Output of a DFT surrogate for real and hypothetical materials (not simulated directly).

We ran ML-HSE06 on Si0.86Y0.09Sc0.05O1.24N0.46 glass (remark: a learned potential made the glass) and found that its estimated energy gap including band tails is 4.6 eV.